Gd$_2$BiO$_2$(001)/trigonal La$_2$O$_3$(0001), coincidence cell 3 was studied in ML-r2SCAN+rVV10 with HSE06 band edges (remark: this method failed a lab check; 4f levels left out), where its Schottky barrier height for electrons equals 1.2 eV. TiRe(100)/KO(111), coincidence cell 2 was studied in ML-r2SCAN+rVV10 with HSE06 band edges (remark: this method failed a lab check), where its Schottky barrier height for electrons equals 2.8 eV. Ni$_3$Se$_2$(11-20)/InP(110) was studied in ML-r2SCAN+rVV10 with HSE06 band edges (remark: this method failed a lab check), where its Schottky barrier height for electrons equals 0.4 eV. Within ML-r2SCAN+rVV10 with HSE06 band edges, Ni$_3$Ge(110)/Ag$_2$BaGeS$_4$(001) (remark: this method failed a lab check) is found to have a Schottky barrier height for electrons of 0.9 eV.